Approximate values: calculated results with some random noise added.

Modelling Hf on In's site next to Sn on In's site in bixbyite In2O3 (Ia-3) with approximate HSE, one finds that the E_bind (energy cost of separating the pair) for neutral pair from neutral constituents is about -0.6 eV.
The approximate r²SCAN metastable E(-/2-) - E_VBM for a nearest-neighbor V_{Si}–F_{O} pair in zircon-type HfO4Si (remark: F_O–v_Si can rearrange into a lower defect) is about 1.6 eV.
Estimated E(-/3-) - E_VBM for Ga on Zr's site next to Ge on Zr's site in monoclinic ZrO2 (P21/c) (approximate PBE0): 4.87 eV.
The relative energy of the most stable configuration found at 4.12 Å separation (q = +4, closest pair set to zero) that approximate r²SCAN assigns to a nearest-neighbor V_{O}–V_{O} pair in rutile O2Sn (remark: v_O–v_O(+4) may not be converged) is about 0.77 eV.
At the approximate HSE level, the metastable E_CBM - E(0/-) for a nearest-neighbor V_{In}–Zr_{In} pair in bixbyite In2O3 is about 0.81 eV.
